- bilayer Cr3Se4: ML-r²SCAN+rVV10 (remark: this method failed a lab check) W_sep 0.37 J/m^2
- bilayer AgBiP2S6: ML-r²SCAN+rVV10 (remark: this method failed a lab check) W_sep 0.27 J/m^2
- bilayer YPS4: ML-r²SCAN+rVV10 (remark: this method failed a lab check) W_sep 0.22 J/m^2
- bilayer WSSe: ML-r²SCAN+rVV10 (remark: this method failed a lab check) W_sep 0.35 J/m^2
- bilayer TaSe2: ML-r²SCAN+rVV10 (remark: this method failed a lab check) W_sep 0.36 J/m^2
- bilayer MnAs2Se4: ML-r²SCAN+rVV10 (remark: this method failed a lab check) W_sep 0.31 J/m^2
- bilayer FeGeS4: ML-r²SCAN+rVV10 (remark: this method failed a lab check) W_sep 0.32 J/m^2
- bilayer PbBi2S4: ML-r²SCAN+rVV10 (remark: this method failed a lab check) W_sep 0.28 J/m^2
- bilayer TaGa4Te4F(H2Te)2: ML-r²SCAN+rVV10 (remark: this method failed a lab check) W_sep 0.27 J/m^2
- bilayer MoI2O6: ML-r²SCAN+rVV10 (remark: this method failed a lab check) W_sep 0.64 J/m^2
- bilayer TaTe4Cl: ML-r²SCAN+rVV10 (remark: this method failed a lab check) W_sep 0.31 J/m^2
- bilayer Na2MoSe4: ML-r²SCAN+rVV10 (remark: this method failed a lab check) W_sep 0.25 J/m^2
- bilayer HgGeS3: ML-r²SCAN+rVV10 (remark: this method failed a lab check) W_sep 0.29 J/m^2
- bilayer TaNiSe3: ML-r²SCAN+rVV10 (remark: this method failed a lab check) W_sep 0.34 J/m^2
- bilayer VNbTe2: ML-r²SCAN+rVV10 (remark: this method failed a lab check) W_sep 0.39 J/m^2
- bilayer SnO2: ML-r²SCAN+rVV10 (remark: this method failed a lab check) W_sep 0.38 J/m^2
- TaSe2 bilayer (space group No. 160): ML-r²SCAN+rVV10 (remark: this method failed a lab check) W_sep 0.36 J/m^2
- bilayer KF(H2O)2: ML-r²SCAN+rVV10 (remark: this method failed a lab check) W_sep 0.56 J/m^2
- bilayer PbAs2Te4: ML-r²SCAN+rVV10 (remark: this method failed a lab check) W_sep 0.34 J/m^2
- bilayer CoISe: ML-r²SCAN+rVV10 (remark: this method failed a lab check) W_sep 0.32 J/m^2
- bilayer TeO2: ML-r²SCAN+rVV10 (remark: this method failed a lab check) W_sep 0.45 J/m^2
- bilayer MnI2: ML-r²SCAN+rVV10 (remark: this method failed a lab check) W_sep 0.20 J/m^2
- bilayer Cd3In2Te6: ML-r²SCAN+rVV10 (remark: this method failed a lab check) W_sep 0.28 J/m^2
- bilayer YCI: ML-r²SCAN+rVV10 (remark: this method failed a lab check) W_sep 0.24 J/m^2
- bilayer PbF4: ML-r²SCAN+rVV10 (remark: this method failed a lab check) W_sep 0.44 J/m^2
- bilayer CuCl2: ML-r²SCAN+rVV10 (remark: this method failed a lab check) W_sep 0.21 J/m^2
- bilayer SbTeO4(OH): ML-r²SCAN+rVV10 (remark: this method failed a lab check) W_sep 0.43 J/m^2
- bilayer CaHCl: ML-r²SCAN+rVV10 (remark: this method failed a lab check) W_sep 0.36 J/m^2
- bilayer TaRuAs4: ML-r²SCAN+rVV10 (remark: this method failed a lab check) W_sep 0.44 J/m^2
- bilayer Ni2PTe2: ML-r²SCAN+rVV10 (remark: this method failed a lab check) W_sep 0.36 J/m^2
- bilayer FeBr3: ML-r²SCAN+rVV10 (remark: this method failed a lab check) W_sep 0.20 J/m^2
- bilayer BiSe2: ML-r²SCAN+rVV10 (remark: this method failed a lab check) W_sep 0.34 J/m^2